Compound; Space group; Case; Functional; Remark; Result
(100) Sc6IrPt5 surface; Cmmm; -; ML-r²SCAN; -; specific surface energy 1.41 J m⁻²
Zn4TeSe3; Pmm2; Te on Zn's site; ML-DD-RSH-CAM; further charges may be stable; (0/1+) charge transition level above the VBM 0.92 eV
BaSr2Co2Ge2N6; C2/m; (401) surface; ML-r²SCAN; -; specific surface energy 0.86 J m⁻²
(001) Cu2GeS3 surface; Cc; -; ML-RPBE; -; DFT-RPBE adsorption energy E_ads of C 4.20 eV
(110) W2ZrSn surface; Fm-3m; -; an ML model of the study of adsorption in HSE06 (starting from r2SCAN's structures); -; Ead of F using HSE06 -1.78 eV
MgY2O2; I4/mmm; neutral missing oxygen atom (v_O), O-rich regime; ML-r2SCAN+rVV10; -; formation energy 6.73 eV
Zr2CuAu6; P-3m1; -; ML-r²SCAN; -; Drude plasma energy ħΩ_p 4.11 eV
LaPtAs; P63/mmc; -; ML-r²SCAN; -; intrinsic resistivity at 300 K 67 uOhm cm
Ho3ScO6; Ia-3; evaluated at temperature T = 300 K; ML-r²SCAN; -; isotopically pure κph 9.4 W/(m K)
In2CaAg; Pnma; -; ML-r²SCAN; -; Drude plasma energy ħΩ_p 3.44 eV
Te6AuGa; Pm-3; -; ML-r²SCAN; -; compression modulus 39.5 GPa
potassium niobate–Ca0.5Pb0.5Zr0.5Sn0.5O3 heterointerface, (001) orientation, at the in-plane lattice constant of KTaO3; -; -; an ML model of a dielectric-dependent hybrid + spin-orbit coupling; this method failed a lab check; ΔEv (KNbO3 relative to Ca0.5Pb0.5Zr0.5Sn0.5O3) -0.80 eV
SiO; C2221; at 300 K; ML-r²SCAN; -; isotopically pure κph 9.5 W/(m K)
a-SiLaBCaOxNy (Si:La:B:Ca = 83:6:6:5, O:N = 76:24); -; -; ML-r2SCAN+rVV10; a learned potential made the glass; ΔEf -2.49 eV per atom
Pb4MgSeS4; I4/m; -; ML-r2SCAN, quasi-harmonic to first order; -; αV/3 at 300 K (r2SCAN) 20.6 ×10⁻⁶ K⁻¹
YTaO4; P2/c; substitutional hafnium impurity at the tantalum site (Hf_Ta); an ML model of the study of a defect (r2SCAN, against HSE06's band edges); further charges may be stable; defect formation energy at mid-gap under the most favorable growth conditions -0.32 eV
CsAsF6; R-3; -; ML-G0W0 with spin-orbit coupling; -; predicted band-gap energy 11.03 eV
RbKVSeS2; C2/m; missing vanadium atom (Va_V), at the allowed chemical potentials that minimize its formation energy; ML-r2SCAN with HSE06 band edges; further charges may be stable; energy of defect formation with the Fermi level at the gap centre 1.48 eV
Sr3EuSn12O16; P-6; -; ML-r²SCAN; -; compression modulus 38.8 GPa
GaAlF6; Fm-3m; -; ML-r²SCAN; -; conduction-band effective mass 0.55 m0
Fr6NpO6; R-3; -; ML-r2SCAN+U; -; heat of formation -1.99 eV per atom
CsRb2YF6; C2/m; -; ML-r²SCAN; -; total (electronic + ionic) dielectric constant 7.3
Mg; I4/mmm; dilute Y solute; ML-r²SCAN; -; solution energy relative to the elemental solute 0.03 eV
SrMg2Cu2Sn2; R-3m; -; ML-r²SCAN; -; Drude plasma energy ħΩ_p 3.76 eV